Ta3Zn4 (Immm, #71); ML-r2SCAN; E_ZPE 28.8 meV atom⁻¹
Li2InAlS4 (I-42m, #121); ML-r2SCAN; E_ZPE 49.2 meV atom⁻¹
NaIrInGaTe4 (I-4, #82); ML-r²SCAN+rVV10; E_ZPE 22.6 meV atom⁻¹
Ag4GeAs10 (R3m, #160); ML-r2SCAN; E_ZPE 26.0 meV atom⁻¹
CaCrO(AsO4) (C2/c, #15); ML-r²SCAN+U; E_ZPE 74.0 meV atom⁻¹
TiRu3O (Pm-3m, #221); ML-r2SCAN; E_ZPE 44.0 meV atom⁻¹
Hf2Ta2Fe2Se3O9 (C2, #5); ML-r²SCAN+U; E_ZPE 56.8 meV atom⁻¹
Li2PbO2 (C2/c, #15); ML-r2SCAN; E_ZPE 61.9 meV atom⁻¹